Compound & Theory & Interfacial energy [J m-2] \\
\hline
PtSb/InAlP$_2$(001) Schottky contact & ML-r2SCAN meta-GGA & 0.6 \\